Wherever a method is named below, the value is a machine-learned estimate of what it would give, not a calculation or measurement. Some random noise has been added.

Within estimated HSE06, the binding energy (energy released when two neutral defects form a neutral pair) for the W adatom and Bi substituting for S in adjacent positions in the monolayer MoS2 lattice comes to 0.4 eV.
This section concerns Ru at an interstitial site immediately neighbouring the W_i defect in ZnS (F-43m), whose binding energy (separated minus paired, all defects neutral) in estimated HSE06 is 2.6 eV.
Method: estimated HSE06; property: association energy (energy released on pairing, with all species neutral); structure: substitutional Re on the Si site directly beside the Co_i defect in hafnon, HfSiO4; value: 5.8 eV.
Applied to an extra Fe atom between lattice sites adjacent to Ca at a site normally held by W in bulk 2H-WS2, estimated HSE06 gives the pair binding energy (neutral charge states, negative if unbound) as 1.8 eV.
According to estimated HSE06, the defect binding energy (pair and separate parts all uncharged, positive means bound) for monolayer MoTe2 containing the Hf_Te substitutional defect and substitutional Sb on the Mo site as nearest neighbours equals about 2.1 eV.
In the estimated HSE06 description of Nb occupying one Si site immediately neighbouring a single Ga atom replacing N in Si2N2O (Cmc21), the pairing energy (isolated neutral defects minus neutral pair, positive if bound) is 5.5 eV.
Within the estimated HSE06 approximation, the defect binding energy (pair and separate parts all uncharged, positive means bound) for a complex of Mo on the W sublattice and a vacancy left by a missing S atom at nearest-neighbour separation in monolayer WS2 takes the value 0.3 eV.
As for a complex of a vacancy left by a missing Zr atom and the Ga_Zr substitutional defect at nearest-neighbour separation in zircon, ZrSiO4, the binding energy (separated minus paired, all defects neutral) with estimated HSE06 comes out at about -0.37 eV.
Density functional theory with estimated HSE06 puts the binding energy (energy released when two neutral defects form a neutral pair) for Mo occupying one W site and substitutional Si on the Se site on neighbouring sites in bulk 2H-WSe2 at 0.83 eV.
Based on estimated HSE06, the complex binding energy (sum of the two neutral formation energies minus that of the neutral pair) for the Ta-on-In substitution next to a single Ni interstitial in bixbyite In2O3 is estimated at 0.1 eV.
For reference, the estimated HSE06 defect-pair binding energy (all species neutral, positive for attraction) for C on the P sublattice paired with interstitial Nb at nearest-neighbour distance in zinc-blende InP is 2.0 eV.
Going by estimated HSE06, the defect-pair binding energy (all species neutral, positive for attraction) for bulk 2H-MoS2 with the F-on-S substitution sitting right next to Ta at a site normally held by Mo should be 0.97 eV.
[estimated HSE06] The pair binding strength (energy by which the neutral pair lies below its separate neutral constituents) for one Cl atom in place of a host O atom and an interstitial Hf atom on neighbouring sites in bixbyite Sc2O3 is -1.2 eV.
Note on vanadium on the In sublattice with the Ga vacancy as its nearest neighbour in In0.5Ga0.5As, with In and Ga in alternate (001) planes (the real alloy is mostly random): binding energy (separated minus paired, all defects neutral) with estimated HSE06 is 1.5 eV.
The neutral-pair binding energy obtained with estimated HSE06 for the B_Mo substitutional defect immediately neighbouring an extra Li atom on the monolayer in monolayer MoS2 is 1.8 eV.
